Values estimated by a neural network (not simulated directly):

ML-r2SCANh run on monoclinic MgCd2In3Ag3HgS10 (C2/c) finished: predicted minimum vertical gap between the valence and conduction bands = 1.41 eV
ML-DFT (r2SCAN) run on rhombohedral La24Al3Ge8Ir (R3m) finished: calculated density = 6.28 g/cm³